| Formula | Theory | Remark | CBO (barrier for electrons) [eV] |
|---|---|---|---|
| a-Y0.9La0.1O1.5/monolayer MoS2 | ML-r²SCAN with hybrid band edges | a learned potential made the glass; this method failed a lab check | 3.48 |
| amorphous Y0.6Al0.4O1.5 on Ge | ML-r²SCAN with hybrid band edges | a learned potential made the glass; this method failed a lab check | 2.76 |
| a-Sr0.6Ca0.4O/GaN | ML-r²SCAN with hybrid band edges | a learned potential made the glass; this method failed a lab check | 1.02 |
| a-Nd0.8Lu0.2O1.5/GaN | ML-r²SCAN with hybrid band edges | a learned potential made the glass; this method failed a lab check; 4f levels left out | 1.35 |
| amorphous Er0.6Al0.4O1.5 on SiGe | ML-r²SCAN with hybrid band edges | a learned potential made the glass; this method failed a lab check; 4f levels left out | 2.23 |
| amorphous Si0.7Mg0.3O1.03N0.44 on monolayer MoS2 | ML-r²SCAN with hybrid band edges | a learned potential made the glass; this method failed a lab check | 2.62 |
| a-Nb2O5/SiGe | ML-r²SCAN with hybrid band edges | a learned potential made the glass; this method failed a lab check | 0.41 |
| a-Ta0.6Zn0.4O1.63N0.18/4H-SiC | ML-r²SCAN with hybrid band edges | a learned potential made the glass; this method failed a lab check | 0.22 |
| amorphous Mg0.6Hf0.4O1.4 on InP | ML-r²SCAN with hybrid band edges, after melting in r²SCAN | this method failed a lab check | 2.55 |
| amorphous Al0.6Hf0.4O1.46N0.16 on Si | ML-r²SCAN with hybrid band edges | a learned potential made the glass; this method failed a lab check | 1.43 |
| amorphous Ge0.9Si0.1O2 on monolayer MoS2 | ML-r²SCAN with hybrid band edges | a learned potential made the glass; this method failed a lab check | 0.99 |
| amorphous Er2Ba2O5 on InGaAs2 | ML-r²SCAN with hybrid band edges | a learned potential made the glass; this method failed a lab check; 4f levels left out | 2.20 |
| a-Si0.6In0.4O1.54N0.17/monolayer WS2 | ML-r²SCAN with hybrid band edges | a learned potential made the glass; this method failed a lab check | 0.21 |
| a-Zr0.9Tb0.1O1.42N0.35/GaN | ML-r²SCAN with hybrid band edges | a learned potential made the glass; this method failed a lab check; 4f levels left out | 0.88 |
| a-Sc0.6Al0.4O1.5/InGaAs2 | ML-r²SCAN with hybrid band edges | a learned potential made the glass; this method failed a lab check | 3.02 |
| a-Si0.7Zr0.3O2/InP | ML-r²SCAN with hybrid band edges | a learned potential made the glass; this method failed a lab check | 3.67 |